Calculated results with some random noise added

Calculations on the Ge-H pair (Ge_Al–H_i) in 2H-aluminium nitride with approximate HSE06 yield a trap level Et − Ev (0/-2) of 4.09 eV.
With approximate r2SCAN, we obtain for Sb hopping between interstitial positions in hexagonal boron nitride (charge state -1) (remark: The lowest form's or the saddle's largest moves, in the smaller cell and then in HSE06, add up to over 0.8 Å, so HSE06's value is less sure) a 2D migration barrier in the (0 0 1) plane of 0.2 eV.
With approximate HSE06, we obtain for the Sc-vacancy pair (Sc_Si–Vac_Si) in 4H-carborundum (remark: Sc_Si–v_Si(-3) can rearrange into a lower defect; Sc_Si–v_Si(-4) may not be converged; Sc_Si–v_Si can rearrange into a lower defect) a trap level Et − Ev (-3/-4) of 3.38 eV.
With approximate HSE06, we obtain for Ga on Zr's site next to Ti on Zr's site in monoclinic ZrO2 in P21/c (remark: the host may rearrange around Ga_Zr–Ti_Zr(+1); the host may rearrange around Ga_Zr(+1)) a binding energy Eb (Ga_Zr⁺¹ + Ti_Zr⁰ → (Ga_Zr–Ti_Zr)⁺¹, energy released on pairing) of 0.48 eV.
With approximate HSE06, we obtain for the N-Ta pair (N_O–Ta_Hf) in polar orthorhombic hafnium(IV) oxide in Pca2_1 (remark: some electrons of N_O–Ta_Hf(-4) may be the host's own; some electrons of Ta_Hf(-3) may be the host's own) a binding energy Eb (N_O⁻¹ + Ta_Hf⁻³ → (N_O–Ta_Hf)⁻⁴, energy released on pairing) of -0.68 eV.
Calculations on Pt on Si's site next to Sb on Si's site in diamond cubic Si in Fd-3m with approximate HSE06 yield a binding energy Eb (Pt_Si⁰ + Sb_Si⁺¹ → (Pt_Si–Sb_Si)⁺¹, energy released on pairing) of 0.08 eV.
With approximate HSE06, we obtain for Be on Ga's site next to Be on Ga's site in beta-Ga2O3 in C2/m a trap level Et − Ev (-1/-2) of 0.79 eV.
Calculations on Al on Ge's site next to F on O's site in alpha-quartz GeO2 in P3121 with approximate HSE06 yield a binding energy Eb (Al_Ge⁻¹ + F_O⁺¹ → (Al_Ge–F_O)⁰, energy released on pairing) of 1.55 eV.
Calculations on the B-Zn pair (B_Ga–Zn_Ga) in cubic gallium monoarsenide with approximate HSE06 yield a binding energy Eb (neutral defects, energy released on pairing) of 0.3 eV.
With approximate HSE06, we obtain for the S-vacancy pair (S_O–Vac_O) in quartz (silicon(IV) oxide) in P3_221 (remark: S_O–v_O(+2) has rearranged away from the named sites; S_O–v_O(+2) may not be converged) a trap level Et − Ev (+2/0) of 2.98 eV.
Calculations on Cl migration by the vacancy mechanism in HfSiO4 in I41/amd (zircon-type, on O's site, paired with a vacancy of O, charge +3) with approximate HSE06 yield a migration barrier for 3D percolation of 2.86 eV.
Calculations on the C-N pair (C_O–N_O) in ordered Hf0.5Zr0.5O2 in Pc (ordered alloy structure) with approximate HSE06 (remark: a level of C_O–N_O may be missing) yield a trap level Et − Ev (+1/0) of 3.18 eV.
Calculations on the Mg-vacancy pair (Mg_Al–Vac_Al) in theta-aluminum(III) oxide in C2/m with approximate HSE06 (remark: Mg_Al–v_Al(-4) may not be converged; Mg_Al–v_Al can rearrange into a lower defect; v_Al(-3) may not be converged) yield a binding energy Eb (Fermi level at the conduction band minimum, energy released on pairing) of -0.95 eV.
With approximate HSE06, we obtain for In hopping between interstitial positions in zinc-blende boron monoarsenide (charge state +1) (remark: In r2SCAN another form that isn't compact lies up to 0.4 eV below the one that the barrier counts from) an energy barrier for migration in at least the [1 0 0] direction of 2.61 eV.
With approximate HSE06, we obtain for the Mg-Zn pair (Mg_In–Zn_In) in c-diindium trioxide (remark: the host may rearrange around Mg_In–Zn_In(+1); the host may rearrange around Mg_In(+1); the host may rearrange around Zn_In(+1)) a binding energy Eb (Fermi level at the host's own trapped hole's level, energy released on pairing) of 1.01 eV.
With approximate HSE06, we obtain for interstitial F next to interstitial F in CaF2 in Fm-3m a trap level Et − Ev (+1/0) of 0.83 eV.
Calculations on the Sn-H pair (Sn_Zn–H_i) in wurtzite zinc monoxide with approximate HSE06 (remark: Sn_Zn–H_i(+3) is lower with its parts further apart) yield a binding energy Eb (Sn_Zn⁺² + H_i⁺¹ → (Sn_Zn–H_i)⁺³, energy released on pairing) of -1.13 eV.
With approximate HSE06, we obtain for the B-Sn pair (B_C–Sn_C) in cubic diamond (carbon) a trap level Et − Ev (+1/0) of 0.96 eV.
Calculations on the C-C pair (C_N–C_Si) in beta-trisilicon tetranitride in P6_3/m with approximate HSE06 yield a binding energy Eb (C_N⁻¹ + C_Si⁰ → (C_N–C_Si)⁻¹, energy released on pairing) of 0.76 eV.
With approximate HSE06, we obtain for the Sr-Y pair (Sr_La–Y_La) in A-lanthanum sesquioxide (remark: the host may rearrange around Sr_La–Y_La(+1)) a donor ionization energy (+1/0) of 5.03 eV.
With approximate HSE06, we obtain for the N-Sn pair (N_O–Sn_In) in indium gallium zinc oxide in P2/m (ordered alloy structure) a binding energy Eb (Fermi level in the middle of the gap, energy released on pairing) of -0.01 eV.
Calculations on the Al-Nb pair (Al_Ti–Nb_Ti) in anatase titanium(IV) oxide in I4_1/amd with approximate HSE06 yield a binding energy Eb (Al_Ti⁰ + Nb_Ti⁺¹ → (Al_Ti–Nb_Ti)⁺¹, energy released on pairing) of 0.33 eV.
Calculations on Cr hopping between interstitial positions in rock-salt magnesium monoxide (charge state +3, unpaired electrons: 3) with approximate r2SCAN (remark: 1 of the search's elastic bands or relaxations gave no result, which could hide a lower path; In r2SCAN a form with the displaced host atom further from the guest, or the host further rearranged, lies up to 0.8 eV below the lowest compact form) yield a migration barrier for 3D percolation of 1.54 eV.